Machine-learning estimates, not calculations

Task: estimate the ML-predicted HSE06 result for a nearest-neighbor pair of Hf at a Ga site and substitutional Fe on the Ga sublattice in wurtzite GaN.
Answer: charge-neutral pair binding energy 1.14 eV

Task: estimate the surrogate HSE06 result for the C_N-Li_Si complex in β-Si3N4 [P63/m].
Answer: complex binding energy for total charge -3 -0.33 eV

Q: What does ML-HSE06 give for P on Si's site next to interstitial Mn in silicon (remark: shallow levels aren't counted)?
A: The +1/0 level below the conduction band minimum is 0.27 eV.

Task: estimate the estimated HSE06 result for Cl in place of one As atom paired with Ga in place of one Al atom in zinc-blende AlAs (remark: shallow levels aren't counted).
Answer: transition level below conduction band (+1/0) 0.8 eV

Task: estimate the ML-estimated HSE06 result for a complex of a Se_S substitution and a manganese interstitial in bulk 2H-WS2.
Answer: fixed-charge binding energy for Se_S(0) + Mn_i(+1) → Se_S–Mn_i(+1) 0.01 eV

Task: estimate the ML-HSE06 result for N substituting F and migrating via a F vacancy with charge -3 in YF3 [Pnma] (orthorhombic).
Answer: migration barrier 1.94 eV

Task: estimate the ML-predicted r2SCAN result for vacancy-mediated Y diffusion in C [Fd-3m] (diamond-cubic, on C's site, paired with a vacancy of C, charge +1).
Answer: energy barrier for diffusion (excluding formation) 9.84 eV

Q: What does ML-HSE06 give for Li in place of one Al atom next to Ti replacing a La atom in rhombohedral LaAlO3 [R-3c]?
A: The binding energy (positive if they attract) (Li_Al(-2) + Ti_La(-1) → Li_Al–Ti_La(-3)) is -0.08 eV.

Q: What does surrogate HSE06 give for substitutional Ta on the B sublattice beside Na substituting for B in hexagonal BN (remark: shallow levels aren't counted)?
A: The +1/0 charge-state transition energy above the VBM is 1.59 eV.

Task: estimate the estimated HSE06 result for the 1NN complex of In on the Si sublattice with Pt on the Si sublattice in 3C-SiC (remark: shallow levels aren't counted).
Answer: transition level above valence band (+1/0) 0.4 eV

Q: What does ML-estimated r2SCAN give for the 0 state of Sn on Zn moving with a neighbouring V_Zn in zinc-blende ZnS?
A: The energy barrier for diffusion (excluding formation) is 1.64 eV.

Q: What does ML-HSE06 give for the C_Ge-N_i complex in germanium?
A: The binding energy (positive if they attract) (between neutral defects) is 0.98 eV.

Task: estimate the ML-estimated r2SCAN result for Re on the In site paired with a In vacancy carrying total charge -1 in InP (zinc-blende).
Answer: migration energy 2.2 eV

Q: What does surrogate HSE06 give for the Sr-on-Sn substitution as a nearest neighbour of the Na-on-Sn substitution in litharge-type SnO?
A: The binding energy, neutral complex from neutral partners is 0.16 eV.

Task: estimate the ML-HSE06 result for the first-neighbour pair formed by Na substituting for Mg and Nb on the Mg sublattice in periclase (MgO).
Answer: binding energy (positive if they attract) (Fermi level at the conduction band's bottom) 0.09 eV

Task: estimate the surrogate r2SCAN result for interstitially diffusing Cd with charge +2 in Al2O3 (corundum).
Answer: migration barrier 2.23 eV

Task: estimate the ML-predicted HSE06 result for a single Si atom replacing Hf with Mn at a site normally held by Hf as its nearest neighbour in HfZrO4 [Pc] (an ordered alloy) (remark: shallow levels aren't counted).
Answer: ε(+2/+1) measured down from the conduction band edge 4.73 eV

Task: estimate the surrogate r2SCAN result for the Al interstitial in charge state +1 in GeO2 [P42/mnm] (rutile).
Answer: activation energy for migration 1.56 eV

Task: estimate the surrogate r2SCAN result for the +2 state of interstitial Be in Y3Al5O12 [Ia-3d] (garnet).
Answer: diffusion barrier 0.86 eV

Q: What does surrogate HSE06 give for a nearest-neighbor pair of a copper atom occupying a gallium site and aluminum substituting for gallium in zinc-blende GaAs [F-43m] (remark: shallow levels aren't counted)?
A: The transition level above valence band (-1/-2) is 0.51 eV.

Task: estimate the ML-estimated HSE06 result for the Ba_Zr-Sc_Zr complex in monoclinic ZrO2.
Answer: complex binding energy, Ba_Zr(+1) + Sc_Zr(-1) → Ba_Zr–Sc_Zr(0) 0.92 eV

Task: estimate the ML-r2SCAN result for Cd_int [0] in HfO2 (polar orthorhombic).
Answer: diffusion barrier 1.41 eV

Task: estimate the ML-HSE06 result for the P_Zn-Li_i complex in zincite (ZnO) (remark: shallow levels aren't counted).
Answer: E(+4/+2) − E_VBM 1.31 eV

Q: What does ML-HSE06 give for a Sc_Y substitution next to a Sc_Y substitution in cubic Y2O3 [Ia-3]?
A: The binding energy (positive if they attract) (between neutral defects) is 0.07 eV.

Q: What does estimated HSE06 give for Ge at a site normally held by In directly beside Ge occupying one In site in bixbyite In2O3?
A: The binding energy associated with Ge_In(+1) + Ge_In(+1) → Ge_In–Ge_In(+2) is -0.3 eV.

Q: What does ML-predicted HSE06 give for one Be atom in an interstitial position with As on the O sublattice as its nearest neighbour in beta-Ga2O3 [C2/m] (remark: shallow levels aren't counted)?
A: The E(+7/+5) − E_VBM is 0.61 eV.

Task: estimate the estimated HSE06 result for carbon substituting for tin next to titanium on the tin site in rutile SnO2 (remark: shallow levels aren't counted).
Answer: ε(+2/+1) above the valence band maximum 0.36 eV

Task: estimate the ML-estimated HSE06 result for Zn at a Si site beside substitutional Al on the Si sublattice in α-quartz SiO2.
Answer: binding energy (Fermi level at the conduction band's bottom) -2.07 eV

Q: What does ML-HSE06 give for Na in place of one Hf atom next to the Si vacancy in hafnon, HfSiO4 (remark: shallow levels aren't counted)?
A: The transition level above valence band (-3/-4) is 3.38 eV.

Q: What does ML-HSE06 give for a complex of tellurium replacing a selenium atom and zirconium at a tungsten site in bulk 2H-WSe2?
A: The fixed-charge binding energy for Te_Se(0) + Zr_W(-1) → Te_Se–Zr_W(-1) is 0.08 eV.

Task: estimate the ML-predicted HSE06 result for C on La's site next to interstitial Ni in A-La2O3.
Answer: fixed-charge binding energy for C_La(+1) + Ni_i(0) → C_La–Ni_i(+1) 1.53 eV

Q: What does estimated HSE06 give for the 1NN complex of Hf on the Al sublattice with Cl on the N sublattice in wurtzite AlN (remark: shallow levels aren't counted)?
A: The transition level below conduction band (+2/+1) is 1.88 eV.